compound, method, remark, separation work [J/m^2]
MgCl2(0001) (P-3m1) on a BaAgSb(10-12) (P6_3/mmc) substrate, ML-r2SCAN+rVV10, this method failed a lab check, 0.2
Pm-3m MgAg(111) on F-43m InP(110), ML-r2SCAN+rVV10, this method failed a lab check, 1.3
Cd(0001) (P6_3/mmc) on a Ti5Si3(10-10) (P6_3/mcm) substrate, ML-r2SCAN+rVV10, this method failed a lab check, 2.4
CaMg2N2(0001) (P-3m1) on a CaO(100) (Fm-3m) substrate, ML-r2SCAN+rVV10, this method failed a lab check, 0.7
HfO2(110) (Fm-3m) on a Zr3GeO8(001) (I-42m) substrate, ML-r2SCAN+rVV10, this method failed a lab check, 2.2
YB2(10-10) (P6/mmm) on an AlF3(0001) (R-3c) substrate, ML-r2SCAN+rVV10, this method failed a lab check, 1.5
BaHI(001) (P4/nmm) on a Ba2HfS4(001) (I4/mmm) substrate, ML-r2SCAN+rVV10, this method failed a lab check, 0.3
ZnO(11-20) (P6_3mc) on a BaTe(100) (Fm-3m) substrate, ML-r2SCAN+rVV10, this method failed a lab check, 0.8